ML estimates for materials that may not exist (not calculations)

Calculations on the junction between strontium stannate and lanthanum scandate, strained to YScO₃ (001) with an ML model of a dielectric-dependent hybrid+SOC (remark: this method failed a lab check) yield a hole barrier from the first layer into the second of -0.81 eV.
With an ML model of a dielectric-dependent hybrid+SOC, we obtain for the junction between Sr₀.₅Pb₀.₅Zr₀.₅Hf₀.₅O₃ and LaAl₀.₅Y₀.₅O₃, strained to SrTiO₃ (001) (remark: this method failed a lab check) a hole barrier from the first layer into the second of 0.92 eV.
Calculations on the junction between BaZr₀.₇₅Sn₀.₂₅O₃ and Ba₀.₅Sr₀.₅ZrO₃, strained to LaInO₃ (001) with an ML model of a dielectric-dependent hybrid+SOC (remark: this method failed a lab check) yield a hole barrier from the first layer into the second of -0.02 eV.
With an ML model of a dielectric-dependent hybrid+SOC, we obtain for the junction between lead hafnate and strontium hafnate, strained to SrTiO₃ (001) (remark: this method failed a lab check) a hole barrier from the first layer into the second of 1.27 eV.
With an ML model of a dielectric-dependent hybrid+SOC, we obtain for La0.5Y0.5Al0.5Sc0.5O3/Ba0.5Ca0.5Sn0.25Ge0.75O3 on PbSnO3(001) (remark: this method failed a lab check) a hole barrier from the first layer into the second of 0.13 eV.
With an ML model of a dielectric-dependent hybrid+SOC, we obtain for the junction between β-Al₁.₂₅In₀.₅Ga₀.₂₅O₃ and β-AlIn₀.₂₅Ga₀.₇₅O₃, strained to β-Al₀.₅In₀.₂₅Ga₁.₂₅O₃ (010) (remark: this method failed a lab check) a hole barrier from the first layer into the second of -0.07 eV.
With an ML model of a dielectric-dependent hybrid+SOC, we obtain for the junction between Sr₀.₅Pb₀.₅SnO₃ and K₀.₅Ag₀.₅SbO₃, strained to KTa₀.₂₅Nb₀.₇₅O₃ (001) (remark: this method failed a lab check) a hole barrier from the first layer into the second of 0.11 eV.
Calculations on β-Al1.5Ga0.5O3/β-Al0.5In0.25Ga1.25O3 on β-Ga2O3(−201) with an ML model of a dielectric-dependent hybrid+SOC (remark: this method failed a lab check) yield a hole barrier from the first layer into the second of -0.51 eV.
With an ML model of a dielectric-dependent hybrid+SOC, we obtain for the junction between β-Al₀.₇₅In₀.₂₅GaO₃ and β-Al₁.₂₅Ga₀.₇₅O₃, strained to β-In₂O₃ (001) (remark: this method failed a lab check) a hole barrier from the first layer into the second of 0.20 eV.
With an ML model of a dielectric-dependent hybrid+SOC, we obtain for Ba0.5Ca0.5GeO3/PbZr0.25Ge0.75O3 on SrTiO3(001) (remark: this method failed a lab check) a hole barrier from the first layer into the second of -0.84 eV.
Calculations on the junction between silver niobate and potassium niobate, strained to NaTa₀.₂₅Nb₀.₇₅O₃ (001) with an ML model of a dielectric-dependent hybrid+SOC (remark: this method failed a lab check) yield a hole barrier from the first layer into the second of 0.94 eV.
Calculations on β-In0.25Ga1.75O3/β-Al0.75Ga1.25O3 on β-Al0.5Ga1.5O3(−201) with an ML model of a dielectric-dependent hybrid+SOC (remark: this method failed a lab check) yield a hole barrier from the first layer into the second of 0.29 eV.
With an ML model of a dielectric-dependent hybrid+SOC, we obtain for KNbO3/SrZr0.25Ge0.75O3 on KTaO3(001) (remark: this method failed a lab check) a hole barrier from the first layer into the second of -0.02 eV.
With an ML model of a dielectric-dependent hybrid+SOC, we obtain for the junction between β-Al₁.₂₅In₀.₅Ga₀.₂₅O₃ and β-Al₁.₂₅In₀.₂₅Ga₀.₅O₃, strained to β-Al₀.₅In₀.₂₅Ga₁.₂₅O₃ (010) (remark: this method failed a lab check) a hole barrier from the first layer into the second of -0.01 eV.
Calculations on the junction between β-Al₁.₂₅In₀.₂₅Ga₀.₅O₃ and β-Al₀.₇₅In₀.₂₅GaO₃, strained to β-Ga₂O₃ (010) with an ML model of a dielectric-dependent hybrid+SOC (remark: this method failed a lab check) yield a hole barrier from the first layer into the second of -0.16 eV.
With an ML model of a dielectric-dependent hybrid+SOC, we obtain for the junction between Ba₀.₅Ca₀.₅TiO₃ and potassium niobate, strained to SrTiO₃ (001) (remark: this method failed a lab check) a hole barrier from the first layer into the second of 0.24 eV.
Calculations on β-Al1.25In0.25Ga0.5O3/β-Al1.25Ga0.75O3 on β-Al1.5In0.5O3(010) with an ML model of a dielectric-dependent hybrid+SOC (remark: this method failed a lab check) yield a hole barrier from the first layer into the second of -0.08 eV.
With an ML model of a dielectric-dependent hybrid+SOC, we obtain for BaSnO3/BaSn0.5Ge0.5O3 on LSAT(001) (remark: this method failed a lab check) a hole barrier from the first layer into the second of -0.40 eV.
Calculations on Sr0.5Pb0.5HfO3/La0.5Bi0.5In0.5Lu0.5O3 on PbSnO3(001) with an ML model of a dielectric-dependent hybrid+SOC (remark: this method failed a lab check) yield a hole barrier from the first layer into the second of 0.02 eV.
With an ML model of a dielectric-dependent hybrid+SOC, we obtain for the junction between PbSn₀.₂₅Ti₀.₇₅O₃ and KNb₀.₅Sb₀.₅O₃, strained to KTaO₃ (001) (remark: this method failed a lab check) a hole barrier from the first layer into the second of 1.22 eV.
With an ML model of a dielectric-dependent hybrid+SOC, we obtain for β-Al0.75In0.25GaO3/β-Al0.5In0.25Ga1.25O3 on β-Al0.25Ga1.75O3(−201) (remark: this method failed a lab check) a hole barrier from the first layer into the second of -0.11 eV.
With an ML model of a dielectric-dependent hybrid+SOC, we obtain for the junction between potassium tantalate and BiAl₀.₂₅Y₀.₇₅O₃, strained to KTa₀.₂₅Nb₀.₇₅O₃ (001) (remark: this method failed a lab check) a hole barrier from the first layer into the second of -1.09 eV.
Calculations on the junction between Sr₀.₅Pb₀.₅Hf₀.₂₅Ti₀.₇₅O₃ and SrHf₀.₂₅Ti₀.₇₅O₃, strained to Sr₀.₅Pb₀.₅ZrO₃ (001) with an ML model of a dielectric-dependent hybrid+SOC (remark: this method failed a lab check) yield a hole barrier from the first layer into the second of 0.55 eV.
With an ML model of a dielectric-dependent hybrid+SOC, we obtain for the junction between Sr₀.₅Ca₀.₅SnO₃ and potassium niobate, strained to SrTiO₃ (001) (remark: this method failed a lab check) a hole barrier from the first layer into the second of -0.63 eV.
Calculations on the junction between β-Al₀.₂₅In₀.₂₅Ga₁.₅O₃ and β-Al₀.₇₅Ga₁.₂₅O₃, strained to β-Al₀.₇₅Ga₁.₂₅O₃ (2̄01) with an ML model of a dielectric-dependent hybrid+SOC (remark: this method failed a lab check) yield a hole barrier from the first layer into the second of 0.30 eV.
Calculations on the junction between LaGa₀.₇₅Sc₀.₂₅O₃ and strontium hafnate, strained to KNbO₃ (001) with an ML model of a dielectric-dependent hybrid+SOC (remark: this method failed a lab check) yield a hole barrier from the first layer into the second of 0.49 eV.
Calculations on the junction between BaZr₀.₂₅Ti₀.₇₅O₃ and yttrium indium oxide, strained to Ba₀.₅Pb₀.₅SnO₃ (001) with an ML model of a dielectric-dependent hybrid+SOC (remark: this method failed a lab check) yield a hole barrier from the first layer into the second of 0.09 eV.
With an ML model of a dielectric-dependent hybrid+SOC, we obtain for the junction between BaSn₀.₂₅Ti₀.₇₅O₃ and Sr₀.₅Pb₀.₅TiO₃, strained to SrHf₀.₇₅Ti₀.₂₅O₃ (001) (remark: this method failed a lab check) a hole barrier from the first layer into the second of -0.95 eV.
Calculations on the junction between β-Al₁.₅In₀.₅O₃ and β-Al₀.₅Ga₁.₅O₃, strained to β-Al₁.₅Ga₀.₅O₃ (2̄01) with an ML model of a dielectric-dependent hybrid+SOC (remark: this method failed a lab check) yield a hole barrier from the first layer into the second of 0.07 eV.
Calculations on β-Al0.25In0.25Ga1.5O3/β-In0.25Ga1.75O3 on β-Al1.5Ga0.5O3(−201) with an ML model of a dielectric-dependent hybrid+SOC (remark: this method failed a lab check) yield a hole barrier from the first layer into the second of -0.02 eV.
Calculations on the junction between β-Al₀.₅Ga₁.₅O₃ and β-Al₀.₇₅In₀.₅Ga₀.₇₅O₃, strained to β-AlGaO₃ (2̄01) with an ML model of a dielectric-dependent hybrid+SOC (remark: this method failed a lab check) yield a hole barrier from the first layer into the second of -0.41 eV.
With an ML model of a dielectric-dependent hybrid+SOC, we obtain for Sr0.5Ca0.5SnO3/SrSnO3 on LaScO3(001) (remark: this method failed a lab check) a hole barrier from the first layer into the second of -0.03 eV.